Surrogate-model predictions

zinc-blende GaP, one Ta atom in place of a host Ga atom as a nearest neighbour of N substituting for P by surrogate HSE06 (remark: shallow levels aren't counted) → depth of the +2/+1 level below the CBM 1.63 eV
Cu2O, B interstitial in charge state -1, cuprite by ML-estimated r2SCAN → long-range migration barrier 0.89 eV
wurtzite GaN, nearest-neighbor pair of interstitial Be and As at a Ga site by ML-estimated HSE06 (remark: shallow levels aren't counted) → ε(+1/0) referenced to the valence band edge 2.88 eV
diamond cubic Si (Fd-3m), O substituting for Si paired with S on the Si site by ML-estimated HSE06 → binding energy with pair and constituents neutral 2.82 eV
CuAu-I ordered InGaAs2 (P-4m2), Ta substituting for Ga beside a Hf atom occupying an In site, an ordered alloy by surrogate HSE06 (remark: shallow levels aren't counted) → energy of the +3/+2 transition below the conduction band bottom 0.51 eV
SiC, -2 state of In on C moving with a neighbouring V_C, 4H by surrogate r2SCAN → diffusion barrier 4.27 eV
zinc-blende BAs, interstitial fluorine next to a H_i interstitial by ML-HSE06 (remark: shallow levels aren't counted) → (-1/-2) level measured from the valence band maximum 1.75 eV
alpha-Al2O3 (R-3c), C_Al-Ni_Al pair by estimated HSE06 (remark: shallow levels aren't counted) → ε(0/-1) above the valence band maximum 5.05 eV
MgO, +3 state of N atom at an interstitial site, rock-salt by ML-HSE06 → migration barrier 1.44 eV
hafnon (HfSiO4), W atom occupying a Si site paired with a H atom at an interstitial site by ML-estimated HSE06 → binding energy with pair and constituents neutral 2.79 eV
HfO2 (Pca21), Zr on Hf's site next to interstitial Hf by ML-HSE06 (remark: shallow levels aren't counted) → transition level for -1/-2 relative to the VBM 5.21 eV
quartz (SiO2) (P3221), extra O atom between lattice sites with N at a site normally held by O as its nearest neighbour by ML-predicted HSE06 → binding energy evaluated at the conduction band's bottom -1.53 eV
bixbyite Sc2O3, C on O moving with a neighbouring V_O, q = 0 by surrogate r2SCAN → kinetic barrier to long-range diffusion 2 eV
wurtzite ZnO (P63mc), Si on the Zn sublattice paired with substitutional C on the O site at nearest-neighbour distance by surrogate HSE06 → binding energy in the neutral charge state 2.23 eV
CdTe (F-43m), migration of interstitial Ti, zinc-blende, charge +1 by ML-estimated r2SCAN → kinetic barrier to long-range diffusion 1.03 eV
AlN (P63mc), diffusing Co interstitials in charge state +2, wurtzite by estimated HSE06 → migration barrier 1.68 eV
rutile GeO2 (P42/mnm), Li on Ge's site next to interstitial F by ML-HSE06 → neutral binding energy 1.96 eV
zircon, ZrSiO4, Sb_Zr substitutional defect with P on the Si sublattice as its nearest neighbour by ML-estimated HSE06 (remark: shallow levels aren't counted) → thermodynamic charge transition level (+2/0) from the valence band 3.78 eV
rutile SnO2 (P42/mnm), Cl_i defect with C substituting for Sn as its nearest neighbour by ML-estimated HSE06 (remark: shallow levels aren't counted) → transition level above valence band (+2/+1) 0.51 eV
zinc-blende AlAs, Se atom occupying an As site paired with a vacant As site by estimated HSE06 → pair binding energy at total charge 0 0.68 eV
monoclinic ZrO2, one N atom in an interstitial position immediately neighbouring the Cl interstitial by surrogate HSE06 → binding energy (positive if they attract) (Cl_i(0) + N_i(-2) → Cl_i–N_i(-2)) 0.56 eV
bulk 2H-MoS2, B on the Mo sublattice adjacent to a single Ti atom replacing Mo by surrogate HSE06 → binding energy (attraction positive) for B_Mo(0) + Ti_Mo(0) → B_Mo–Ti_Mo(0) 0.56 eV
cubic InP (F-43m), complex of substitutional B on the In sublattice and Cl replacing a P atom by ML-predicted HSE06 (remark: shallow levels aren't counted) → transition level above valence band (+2/0) 1.05 eV
rhombohedral LaAlO3, complex of a C_La substitution and a cobalt atom at an interstitial site by ML-predicted HSE06 → binding energy (positive if they attract) (C_La(-3) + Co_i(+1) → C_La–Co_i(-2)) 3.13 eV
SnO (P4/nmm), +2 state of interstitial Mo atoms, tetragonal by ML-predicted r2SCAN → migration barrier 1.07 eV
fluorite-type NiSi2, Ca_Ni–V_Ni pair by ML-predicted r2SCAN → activation energy for migration 3.29 eV
β-Ga2O3 (C2/m), complex of a Zn atom occupying a Ga site and a Ni interstitial by ML-HSE06 → charge-neutral pair binding energy 3.13 eV
diamond, Cr in interstitial configuration in charge state 0 by ML-r2SCAN → migration barrier 3 eV
zinc-blende GaSb (F-43m), H_i interstitial beside a fluorine atom occupying an antimony site by ML-HSE06 → pair binding energy (F_Sb(0) + H_i(+1) → F_Sb–H_i(+1)) 1.61 eV
rutile TiO2, Sc at a site normally held by Ti with the Si_Ti substitutional defect as its nearest neighbour by ML-HSE06 → binding energy (positive if they attract) (Sc_Ti(0) + Si_Ti(+1) → Sc_Ti–Si_Ti(+1)) 0.32 eV
germanium, first-neighbour pair formed by Na at an interstitial site and a single Ge vacancy by ML-predicted HSE06 → energy gain upon v_Ge(-3) + Na_i(+1) → v_Ge–Na_i(-2) 1.25 eV
ZnSe (F-43m), Re hopping via vacancies, zinc-blende, on Zn's site, paired with a vacancy of Zn, charge -2 by surrogate r2SCAN → migration enthalpy 1.81 eV